Machine-learning estimates, not calculations

Within ML-HSE06, the Li_Ga-Cu_i pair in wurtzite GaN is found to have a binding energy (attraction positive) for Li_Ga(-1) + Cu_i(+2) → Li_Ga–Cu_i(+1) of 2.89 eV.